Estimates for ideal, clean interfaces

At the ML-r²SCAN+rVV10 level, TiAl(101) on top of cubic perovskite-type KTaO3(110) (remark: this method failed a lab check: a work of adhesion's change between two substrates) shows an interface separation energy of 1.62 J/m^2.

According to ML-r²SCAN+rVV10, the ScPt3(100) [Pm-3m]/SrTiO3(110) [Pm-3m] interface (remark: this method failed a lab check: work of separation) has a work of separation per unit area of 1.75 J/m^2.

At the ML-r²SCAN+rVV10 level, the Cu(100) [Fm-3m]/Ti3SiC2(0001) [P6_3/mmc] interface shows a work of separation per unit area of 4.06 J/m^2.

According to ML-r²SCAN+rVV10, the WP2(010) [Cmc2_1]/V2AlC(10-10) [P6_3/mmc] interface has a work of separation per unit area of 1.68 J/m^2.

According to ML-r²SCAN+rVV10, the MoB(001) [I4_1/amd]/YB4(001) [P4/mbm] interface has a work of separation per unit area of 3.16 J/m^2.

At the ML-r²SCAN+rVV10 level, La(111) on top of TiSi2(001) (C54 type) (remark: this method has passed no lab check, and failed one on pairs that react) shows an interface separation energy of 2.55 J/m^2.

At the ML-r²SCAN+rVV10 level, R-3m NaHoS2(10-14) on Fm-3m LiF(100) shows a work of separation per unit area of 0.45 J/m^2.

According to ML-r²SCAN+rVV10, the HfRu(100) [Pm-3m]/Zr3GeO8(001) [I-42m] interface (remark: this method failed a lab check: work of separation) has a work of separation per unit area of 4.06 J/m^2.

According to ML-r²SCAN+rVV10, the La2Hf2O7(110) [Fd-3m]/BaF2(110) [Fm-3m] interface has a work of separation per unit area of 0.67 J/m^2.

At the ML-r²SCAN+rVV10 level, Pm-3m MgAu(111) on R-3m KHoS2(0001) (remark: this method failed a lab check: work of separation) shows a work of separation per unit area of 0.39 J/m^2.

According to ML-r²SCAN+rVV10, Fm-3m CoSi2(111) on Pm-3m LaSn3(111) has a work of separation per unit area of 2.18 J/m^2.

According to ML-r²SCAN+rVV10, the Be(0001) [P6_3/mmc]/ScPt3(110) [Pm-3m] interface has a work of separation per unit area of 4.52 J/m^2.

According to ML-r²SCAN+rVV10, the Zr(0001) [P6_3/mmc]/V3Si(100) [Pm-3n] interface has a work of separation per unit area of 4.12 J/m^2.

According to ML-r²SCAN+rVV10, the TaN(100) [Fm-3m]/MgPd(100) [Pm-3m] interface has a work of separation per unit area of 2.81 J/m^2.

According to ML-r²SCAN+rVV10, the ScPt(110) [Pm-3m]/TiIr3(100) [Pm-3m] interface has a work of separation per unit area of 4.18 J/m^2.

At the ML-r²SCAN+rVV10 level, the AlN(0001)A [P6_3mc]/Cs2GeF6(111) [Fm-3m] interface shows a work of separation per unit area of 1.03 J/m^2.